Estimates, from a fitted model

ML-estimated energy gap [electronvolts]:
La2V1.85P0.15IO9 3.46
I-42d Cd0.97Ru0.03SnP2 1.11
Ga2NiSe4 1.17
BiSbTeO2 0.60
AlSb0.9Bi0.1 1.39
Ca4Ge3O10 5.08
CsCe0.4Dy0.6ZnTe3 1.44
ordered ZnTe0.5S0.5 2.54
Li2Ag2SnS4 (Ibam, no. 72) 2.31
Ta4AlSe8 0.19
In0.92Ga0.08As 0.48
Pb0.9Sn0.1S 0.51
Ge0.16P1.84Os 0.99
GeSn0.1C0.9 2.08
K3AgICl3 4.03
Cs1.55Mg3Fe1.45O8 1.75
Cs2NaVBr6 2.18
K3ClO5 6.08
yttrium sesquitelluride (Y2Te3) 1.15
RbYAg2S3 2.44
Zn(LaO3)2 3.89
Rb2Hg3S4 2.64
Cu2ZnSnS1.15Se2.85 1.16
Mg0.3Ba0.7WO4 4.08